| compound | space group | system | method | remark | result |
|---|---|---|---|---|---|
| ScTa3N6 | Cm | - | ML-DFT (r2SCAN) | - | electronic permittivity by r2SCAN 10.3 |
| Sr₂LuTaO₆ | P2₁/c | - | ML-DFT (r2SCAN) | - | bulk modulus 157 GPa |
| ZrRh₅ | P-1 | (001) slab | ML-DFT (PBEsol) | - | work function 4.89 eV |
| La₈InSnPd₆ | P-1 | - | ML-r2SCAN+rVV10 | - | shear modulus 17.8 GPa |
| In7AlSb8 | F-43m | - | ML-DFT (r2SCAN) | - | estimated band gap 0.30 eV |
| Nb₂HfGe₂ | C2/m | (001) slab | ML-DFT (r2SCAN) | - | adsorption energy of O by r2SCAN -2.11 eV |
| MgZnS₂ | I-42d | Cu_Mg | ML-hybrid DFT (HSE06) | further charges may be stable | transition level above valence band (0/-1) 1.47 eV |
| Ti₈Y₄CN₃ | P-3m1 | - | ML-DFT (r2SCAN) | - | estimated band gap 0.00 eV |
| CsCa₂₆Se₂₆Br | R3m | - | ML-HSEsol | - | estimated band gap 2.94 eV |
| SrLaNbGe | Amm2 | - | ML-DFT (r2SCAN) | - | bulk modulus 47.7 GPa |
| La₂VZn₂AsPd₆ | P-6 | (0001) slab | ML-DFT (PBEsol) | - | work function 3.67 eV |
| BaMg₂O₃ | Immm | Mgᵢ, in the growth that favours it most | ML-r2SCAN with HSE06 band edges | further charges may be stable | formation energy with Fermi level in mid gap 2.44 eV |